# Approximate values from a learned model (not first-principles results)

When a neutral vacancy on the Rh sublattice in orthorhombic TaRhGa (Pnma, no. 62) (in the rhodium-rich limit) is calculated with ML-r²SCAN, the E_form is 2.37 eV. We ran ML-r²SCAN on a neutral vacancy on the Ir sublattice in tetragonal FeRuIrAl (P4/mmm, no. 123) (in the iridium-rich limit) and found that its E_form is 2.09 eV. When a neutral vacancy on the H sublattice in triclinic C5H4BaN2O5 (P-1, no. 2) (in the hydrogen-rich limit) is calculated with ML-r²SCAN, the E_form is 2.47 eV. We ran ML-r²SCAN on a neutral vacancy on the Ti sublattice in orthorhombic TiMnB4 (Pbam, no. 55) (in the titanium-rich limit) and found that its E_form is 3.95 eV. When a neutral vacancy on the Sb sublattice in monoclinic Sc4FeSb (C2/c, no. 15) (in the antimony-rich limit) is calculated with ML-r²SCAN, the E_form is 3.68 eV. When a neutral vacancy on the Os sublattice in monoclinic OsSbO4 (P2_1/m, no. 11) (in the osmium-rich limit) is calculated with ML-r²SCAN, the E_form is 3.01 eV. We ran ML-r²SCAN on a neutral vacancy on the O sublattice in monoclinic AlV3O9 (C2/c, no. 15) (in the oxygen-rich limit) and found that its E_form is 3.64 eV. We ran ML-r²SCAN on a neutral vacancy on the Cd sublattice in tetragonal ordered Mg0.2Cd0.8O (I-4, no. 82) (in the cadmium-rich limit) and found that its E_form is 5.65 eV. We ran ML-PBEsol on a neutral vacancy on the Cu sublattice in cubic ZrCu4Co (F-43m, no. 216) (in the copper-rich limit) and found that its E_form is 1.22 eV. We ran ML-r2SCAN+rVV10 on a neutral Te vacancy in SrCa3Te4 (P3121) (Te-rich) and found that its E_form is 4.57 eV. When a neutral Nb vacancy in NbFeB2 (Pnma) (Nb-rich) is calculated with ML-r²SCAN, the E_form is 3.88 eV. When a neutral N vacancy in LaWN3 (Amm2) (N-rich) is calculated with ML-r²SCAN, the E_form is 1.39 eV. We ran ML-r²SCAN on a neutral vacancy on the Ti sublattice in cubic Sc8TaTi7C16 (P-43m, no. 215) (in the titanium-rich limit) and found that its E_form is 5.73 eV. We ran ML-r²SCAN on a neutral vacancy on the O sublattice in tetragonal BaSr3Al2Nb2O12 (P4/nmm, no. 129) (in the oxygen-rich limit) and found that its E_form is 6.28 eV. When a neutral vacancy on the Zn sublattice in orthorhombic Zn15PdTe15 (Pmn2_1, no. 31) (in the zinc-rich limit) is calculated with ML-r2SCAN+rVV10, the E_form is 1.29 eV. We ran ML-r2SCAN+rVV10 on a neutral vacancy on the K sublattice in monoclinic Na4K2MnCl8 (C2/m, no. 12) (in the potassium-rich limit) and found that its E_form is 4.83 eV. When a neutral N vacancy in BN (F-43m) (N-rich) is calculated with ML-r²SCAN, the E_form is 8.18 eV. We ran ML-r²SCAN on a neutral vacancy on the Ru sublattice in hexagonal Ru7Si3 (P6_3mc, no. 186) (in the ruthenium-rich limit) and found that its E_form is 0.92 eV. When a neutral vacancy on the Al sublattice in tetragonal MnAl8V3Co8Mo4 (P4mm, no. 99) (in the aluminum-rich limit) is calculated with ML-r²SCAN, the E_form is 2.81 eV. When a neutral C vacancy in Ir3Rh3C5 (P63/mmc) (C-rich) is calculated with ML-r²SCAN, the E_form is 0.02 eV. When a neutral vacancy on the Hf sublattice in rhombohedral Hf2InN (R-3m, no. 166) (in the hafnium-rich limit) is calculated with ML-r²SCAN, the E_form is 2.18 eV. We ran ML-r²SCAN on a neutral S vacancy in Cs3Te2S2 (C2/m) (S-rich) and found that its E_form is 0.93 eV. We ran ML-r2SCAN+rVV10 on a neutral vacancy on the S sublattice in orthorhombic LiIn3P2S2 (Fmm2, no. 42) (in the sulfur-rich limit) and found that its E_form is 2.76 eV. When a neutral O vacancy in Mn2RuO6 (P42/mnm) (O-rich) is calculated with ML-r2SCAN+U, the E_form is 3.04 eV. We ran ML-r²SCAN on a neutral vacancy on the Ir sublattice in rhombohedral KLi6IrO6 (R-3m, no. 166) (in the iridium-rich limit) and found that its E_form is 5.06 eV. When a neutral vacancy on the O sublattice in cubic Ba2SrCa2CdSeO9 (Fm-3m, no. 225) (in the oxygen-rich limit) is calculated with ML-r²SCAN, the E_form is 2.61 eV. When a neutral vacancy on the O sublattice in rhombohedral PbSc6Hf(BO3)8 (R-3, no. 148) (in the oxygen-rich limit) is calculated with ML-r²SCAN, the E_form is 6.44 eV. We ran ML-r2SCAN+rVV10 on a neutral Ag vacancy in Cs6Ag3Ta2SbTe12 (Fddd) (Ag-rich) and found that its E_form is 1.10 eV. When a neutral vacancy on the O sublattice in monoclinic Sr6(O2)7 (P2_1/m, no. 11) (in the oxygen-rich limit) is calculated with ML-r²SCAN, the E_form is 0.01 eV. We ran ML-r2SCAN+rVV10 on a neutral vacancy on the Se sublattice in tetragonal ordered ZnTe0.25Se0.75 (I-42m, no. 121) (in the selenium-rich limit) and found that its E_form is 3.90 eV. When a neutral vacancy on the Mo sublattice in orthorhombic Y2MoS3O12 (Pnn2, no. 34) (in the molybdenum-rich limit) is calculated with ML-r2SCAN+rVV10, the E_form is 3.20 eV. When a neutral vacancy on the W sublattice in orthorhombic Zr9NiHg3SbW (Pnma, no. 62) (in the tungsten-rich limit) is calculated with ML-r²SCAN, the E_form is 1.82 eV.